Machine-learning estimates for real and hypothetical materials (not simulated directly)

compound, symmetry, theory, root mean square (RMS) electron velocity on the Fermi surface [×10⁵ m/s]
ThMgC, P4/nmm, ML-r2SCAN meta-GGA, 5.7